Surrogate-model predictions

* wurtzite ZnO in P63mc, substitutional P on the Zn site and Sn on the Zn sublattice on neighbouring sites: ML-HSE06 energy released by the reaction P_Zn(+3) + Sn_Zn(+2) → P_Zn–Sn_Zn(+5) -2.17 eV
* 4H-SiC in P63mc, S at a C site paired with W on the Si site: surrogate HSE06 binding energy associated with S_C(+1) + W_Si(0) → S_C–W_Si(+1) 1.56 eV
* o-HfO2 in Pca21, N_O substitution paired with interstitial nickel: ML-predicted HSE06 binding energy (positive if they attract) (Fermi level at mid-gap) 0.69 eV
* C in Fd-3m, Y-on-C substitution and N substituting for C on neighbouring sites: surrogate HSE06 neutral-state association energy 4.98 eV
* ZrN in Fm-3m, germanium hopping via vacancies, rock-salt, on N's site, paired with a vacancy of N: ML-estimated r2SCAN migration barrier 4.02 eV
* alpha-Al2O3 in R-3c, Cd-on-Al substitution directly beside one Fe atom in an interstitial position: surrogate HSE06 pair binding energy at total charge -1 0.34 eV
* wurtzite GaN in P63mc, Hf on Ga's site next to Nb on Ga's site: estimated HSE06 binding energy (positive if they attract) (between neutral defects) 0.34 eV
* bixbyite In2O3, substitutional Ca on the In site as a nearest neighbour of one I atom in place of a host O atom: ML-estimated HSE06 binding energy (positive if they attract) (Ca_In(-1) + I_O(+3) → Ca_In–I_O(+2)) 1.85 eV
* wurtzite AlN, complex of Si substituting for Al and Lu at a site normally held by Al at nearest-neighbour separation: estimated HSE06 neutral binding energy 0.47 eV
* silicon, vacancy on the silicon site next to a cobalt interstitial: estimated HSE06 binding energy at E_F = the conduction band's bottom 2.01 eV
* GaSb in F-43m, W_int carrying total charge 0, zinc-blende: ML-predicted r2SCAN activation energy for migration 1.21 eV
* hexagonal La2O3, Zr substituting for La beside Li substituting for La: estimated HSE06 charge-conserving binding energy for Li_La(-2) + Zr_La(-1) → Li_La–Zr_La(-3) 0.18 eV
* fluorite CaF2, S on F's site next to Ta on Ca's site: ML-HSE06 (remark: shallow levels aren't counted) ε(-1/-2) referenced to the valence band edge 8.85 eV
* zinc-blende GaP in F-43m, C on P's site next to interstitial H: ML-estimated HSE06 neutral binding energy 3.13 eV
* zircon (ZrSiO4), substitutional Al on the Zr site next to the Nb_Zr substitutional defect: ML-predicted HSE06 (remark: shallow levels aren't counted) 0/-1 level relative to the VBM 4.14 eV
* β-Si3N4, nearest-neighbour configuration of C occupying one N site and C occupying one Si site: ML-estimated HSE06 binding energy (positive if they attract) (C_N(-1) + C_Si(0) → C_N–C_Si(-1)) 1.34 eV
* GeO2, Br(i)(+3), rutile: estimated r2SCAN kinetic barrier to long-range diffusion 1.38 eV
* low quartz (SiO2), aluminum replacing a silicon atom paired with yttrium at a silicon site: ML-HSE06 binding energy (Fermi level at the conduction band's bottom) -1.18 eV
* monoclinic ZrO2 in P21/c, Ag at a site normally held by Zr and the Cr interstitial on neighbouring sites: estimated HSE06 binding energy (positive if they attract) (Fermi level at mid-gap) 2.32 eV
* InGaAs2 in P-4m2, Ru on interstitial sites in the +1 charge state, ordered zinc-blende: estimated r2SCAN migration barrier 0.48 eV
* bixbyite Sc2O3, nearest-neighbor pair of a Cl atom at an interstitial site and a C_O substitution: ML-HSE06 E_B (neutral) 1.87 eV
* Hf0.5Zr0.5O2 in hafnia's polar orthorhombic form, with Hf and Zr in alternate (001) planes, Ca on Zr's site next to N on O's site: surrogate HSE06 (remark: shallow levels aren't counted) transition level below conduction band (+2/+1) 3.9 eV
* BAs in F-43m, mobile interstitial Zr, q = +2, zinc-blende: surrogate r2SCAN migration barrier 2.04 eV
* C-type Y₂O₃, hafnium incorporated on the yttrium sublattice complexed with vanadium at an interstitial site: estimated DFT-HSE06 binding energy (positive if they attract) (Hf_Y(+1) + vanadium_i(+1) → Hf_Y–vanadium_i(+2)) -0.02 eV
* hafnon (HfSiO4), Lu on Si's site next to a vacancy of Si: ML-HSE06 (remark: shallow levels aren't counted) location of ε(-1/-2) above the valence band edge 2.73 eV
* anatase TiO2, Mn on Ti's site next to interstitial Mn: surrogate HSE06 binding energy associated with Mn_Ti(0) + Mn_i(+7) → Mn_Ti–Mn_i(+7) 0.02 eV
* β-Ga2O3 in C2/m, nearest-neighbour pair of a single Ti atom replacing Ga and a single Co interstitial: surrogate HSE06 (remark: shallow levels aren't counted) transition level for +3/+2 relative to the VBM 2.06 eV
* 2H-WSe2, La on W's site next to interstitial K: ML-predicted HSE06 binding energy (attraction positive) for La_W(-1) + K_i(+1) → La_W–K_i(0) 0.52 eV